Machine-learning estimates, not calculations

When a Mo(Hf)-Ni(i) pair in monoclinic hafnium oxide is calculated with surrogate HSE, the pair binding energy for neutral pair from neutral constituents (energy released on pairing) is 0.44 eV. When a Ti(Zn)-Vac(In) pair in InGaZnO4 (IGZO) (P2/m) (an ordered alloy) is calculated with ML-HSE, the pair binding energy for EF at the VBM (energy released on pairing) is 0.22 eV. When a Cd(Zr)-Si(Zr) pair in monoclinic zirconia is calculated with ML-HSE, the pair binding energy for Cd(Zr)′′ + Si(Zr)^× -> (Cd(Zr)–Si(Zr))′′ (energy released on pairing) is 0.63 eV. When a B(C)-Ca(C) pair in 4H-silicon carbide is calculated with ML-HSE, the pair binding energy for B(C)′ + Ca(C)^• -> (B(C)–Ca(C))^× (energy released on pairing) is 1.17 eV.